crystal & symmetry & theory & remark & result \\
\hline
Sc$_{3}$ZrNi$_{2}$ & R-3, No. 148 & ML-r2SCAN & - & estimated band-gap energy 0.0 eV \\
Si(111) with a NbH$_{2}$ overlayer, with Pt segregated at the interface & - & ML-r2SCAN with HSE06 band edges & this method failed a lab check & φ$_{Bn}$ 0.5 eV \\
TaVP$_{2}$S$_{11}$ & P-1, No. 2 & ML-r2SCAN+rVV10 & without LO-TO splitting & highest phonon wavenumber at q = 0 (without LO–TO splitting) 626 1/cm \\
Dy$_{2}$Hf$_{5}$Mn$_{3}$Co$_{3}$Mo$_{2}$ & Imma, No. 74 & ML-r2SCAN, from the Fermi surface & - & average Drude plasma frequency 2.1 eV \\